Neural-network predictions for real and hypothetical materials.

When dilute-limit Pt incorporation in niobium (Nb) [Fm-3m, #225] is calculated with ML-r2SCAN meta-GGA, the heat of solution from its element is -1.95 eV. When dilute-limit Zn incorporation in alpha-chromium is calculated with ML-r2SCAN meta-GGA, the heat of solution from its element is 0.48 eV. When dilute-limit Mn incorporation in bcc molybdenum is calculated with ML-r2SCAN meta-GGA, the heat of solution from its element is 0.24 eV. We ran ML-r2SCAN meta-GGA on dilute-limit Sn incorporation in fcc copper and found that its heat of solution from its element is 0.53 eV. When dilute-limit Ag incorporation in face-centered cubic palladium is calculated with ML-r2SCAN meta-GGA, the heat of solution from its element is -0.01 eV. We ran ML-r2SCAN meta-GGA on dilute-limit V incorporation in tantalum (Ta) [P6_3/mmc, #194] and found that its heat of solution from its element is 0.20 eV. We ran ML-r2SCAN meta-GGA on a dilute Mg solute in Pt [Fm-3m] and found that its heat of solution from its element is -2.61 eV.